None of the values below was calculated or measured; each is a machine-learned estimate of what the named method would yield. Some random noise has been added.

We consider an extra Al atom between lattice sites in the interfacial region of YIn/Ge(110) (remark: an idealized interface), for which the ML-predicted r2SCAN energy of segregation (dopant at the optimal interface site minus dopant in the semiconductor) is about -2.9 eV.
The predicted neutral-state binding energy for a complex of the Sc interstitial and the Pt_Zr substitutional defect at nearest-neighbour separation in ZrSiO4 (I41/amd), using ML-predicted HSE06, is 8.1 eV.
Evaluating the complex binding energy (sum of the two neutral formation energies minus that of the neutral pair) for the F interstitial and one Na atom in an interstitial position in adjacent positions in the SiGe lattice with ML-predicted HSE06 gives about 1.29 eV.
In the case of Mo(110)/LaOCl(001) (matlockite structure) with C at 0.42 monolayer coverage between film and substrate (remark: this method failed a lab check: a work of adhesion's change between two substrates), the relaxed separation energy per unit area from ML-predicted r2SCAN+rVV10 is about 0.67 J/m2.
We report the ML-predicted r2SCAN interfacial segregation energy for the Li interstitial where FeB4 meets SiGe(001) (remark: an idealized interface) as about -0.8 eV.
For reference, the ML-predicted HSE06 neutral-pair binding energy for an interstitial Ta atom with Na substituting for Ga as its nearest neighbour in GaN is 5.6 eV.
Density functional theory with ML-predicted r2SCAN puts the segregation energy (energy change on moving the dopant from inside the semiconductor to its most stable interface site) for the Mn interstitial placed at the Ta-on-Ge(110) interface (remark: an idealized interface) at -4.5 eV.
Q: What is the ML-predicted r2SCAN+rVV10 work of adhesion (energy per area to part the interface into relaxed surfaces, leaving the impurity where the energy is lower) for the Os(0001)/W-ended WC(0001) (tungsten carbide structure) boundary decorated with 5.7 atoms/nm² of Si (remark: this method has passed no lab check, and failed one on pairs that react)? A: about 3.7 J/m².
For the interfacial dopant segregation energy for the Sc/Si(001) interface with a single Ag interstitial (remark: an idealized interface), the ML-predicted r2SCAN value is about -3.1 eV.
With ML-predicted HSE06, the pair stabilization energy (energy saved by combining two neutral defects into a neutral complex) for La substituting for In adjacent to interstitial Zr in In2O3 is -0.19 eV.
